Estimates, from a fitted model

# ML-estimated thermal conductivity λ [W/(m K)]; ML-estimated enthalpy of formation [eV per atom]
CuCo0.1Sn1.9S4 | 1.3 -0.49
BaMn1.9Co0.1As2 | 2.0 -0.81
Rb3CoO3 | 1.1 -1.46
SrPt2O3 | 5.6 -1.42
BeCoGeAs3 | 4.4 -0.25
Gd6As2Ru | 2.8 -0.82
Rb0.71K0.29F (Fm-3m) | 1.7 -2.90
Cs5Sb3Pt3S10 | 0.8 -0.84
Rb3PSe4 | 0.71 -1.05
In0.94Al0.06Te | 0.78 -0.39
Gd0.62Yb1.38Si2O7 | 3.8 -3.51
RuSi2 | 17 -0.50
Zn2InAgSe4 | 1.8 -0.64
Zr2Si4Ga3 (Cmce) | 22 -0.53
CuO8S2Tb | 2.2 -2.04
Ca4GdSc3O10 | 2.0 -3.65
Cu3TaS3.81Se0.19 | 3.2 -0.71
CaMg2Ag2 | 68 -0.22
K2CdCl4 | 1.2 -1.91
ZnAl1.98Cr0.02O4 | 11 -3.06
Tl3AsSe4 | 0.34 -0.26
La1.88Pr0.12C2.566 | 2.4 -0.36
CsAlH4 | 2.2 -0.31
LaAs2Se4 | 0.9 -0.84